Estimates, from a fitted model

Columns: ML-estimated nanoindentation hardness [HV]; ML-estimated bulk modulus [GPa]; ML-estimated heat conductivity [W/m·K]; ML-estimated Debye temperature [kelvins]
V₄La₂O₁₇ = 390, 47, 2.2, 300
Yb0.4Nd0.6 = 43, 23, 9, 136
Fe₀.₉Zn₀.₁ = 410, 140, 30, 398
CoSF = 565, 77, 5.1, 380
Sn₂Cs = 120, 17, 0.9, 137
Hf₃B₂ = 1600, 170, 27, 369
CaCoO = 739, 100, 5.0, 422
Ni2Sn9 = 210, 71, 30, 229
MnBIr2 = 800, 270, 13, 326
In12Se = 61, 39, 17, 131
CuSi₂ = 900, 110, 30, 475
Ta₀.₈₇W₀.₁₃C = 1900, 350, 32, 584
Ir1.2Cr0.8FeGa (space group Fm-3m) = 571, 210, 4.6, 316
Rh₃CdB = 500, 200, 28, 327
MoNbHf = 450, 170, 27, 273
Pt2.739Ir0.012Fe0.26Ni0.962Cu0.027 = 240, 250, 38, 280
PbGa = 110, 42, 17, 142
NiN₆ = 290, 23, 5.8, 337
MoPt₂Si₄ = 900, 190, 15, 365
CuHo₂O₄ = 900, 150, 6.1, 377
PbAg₂P₂S₇ = 140, 31, 0.48, 202
MgYb2O4 = 900, 140, 4.7, 436
V₀.₈₂Nb₀.₁Sn₀.₀₈₆₄Al₀.₉₉₃₆ = 626, 140, 5.2, 526
B6Fe12Ho = 1400, 210, 13, 555
Na3As11 = 190, 20, 1.4, 194
Ni₁.₉₈Zn₀.₀₂B = 1400, 230, 39, 540
NaSbTe = 100, 22, 1.5, 163
Ag₂Se₂ = 51, 41, 2.3, 152